Calculated results with some random noise added

## monoclinic HfO2, Si_Hf-Cu_i complex
approximate HSE06 results
E(0/-1) − E_VBM: 4.05 eV